Predictions of a model fitted to DFT for possibly hypothetical materials (not first-principles results)

At the ML-HSE06 on a learned potential's paths level, oxygen diffusion via vacancies in Ba2Sr2Ti3PtO12 (No. 19) (ion charge: -2, path: the easiest) shows an E_mig of 0.67 eV.